Within ML-r²SCAN, HgCuBaF₆ (C2, No. 5) is found to have a mean electron mass of 21.7 m_e.
V in Ta at 600 K was studied in ML-r²SCAN, where its free energy of segregation to grain boundaries equals -0.36 eV.
Rh₂Pd₄Al₃La₂Sr₄ (P3m1, No. 156) was studied in ML-r²SCAN, where its phonon-limited resistivity at 300 K equals 39.3 μΩ cm.
Within ML-r²SCAN+rVV10, non-crystalline SiCaOxNy (Si:Ca = 95:5, O:N = 69:31) (remark: a learned potential made the glass) is found to have a density of 2.56 g/cm³.
Within ML-r²SCAN+rVV10, Sn(100) on KCl(110) (rock salt structure) (remark: this method failed a lab check) is found to have a work of separation of 0.26 J/m².
Within an ML model of a dielectric-dependent hybrid + SOC, the BaTiO₃–BaZrO₃ heterointerface (substrate: BaHf₀.₇₅Ti₀.₂₅O₃(001)) (remark: this method failed a lab check) is found to have an electron barrier from the first layer into the second of 1.58 eV.
W₂Se₃S (P6₃/mmc, No. 194) was studied in ML-HSE06, where its estimated band gap equals 1.40 eV.
Within ML-r²SCAN, IrCo₅Zr₆ (Cmmm, No. 65) is found to have an estimated band gap of 0.00 eV.
Within ML-r²SCAN, VTi₈B₁₈ (R3̄m, No. 166) is found to have an estimated band gap of 0.00 eV.
non-crystalline Si₀.₆₂Al₀.₂₁Na₀.₁Ta₀.₀₇O₁.₇₈ was studied in ML-r²SCAN (remark: a learned potential made the glass), where its static dielectric constant equals 5.35.
Within ML-r²SCAN, Sc4NO3 (Cmmm) is found to have an energy of formation of -2.96 eV/atom.
Within ML-r²SCAN, Ti5Pd6Sn (Immm) is found to have a bulk modulus of 158 GPa.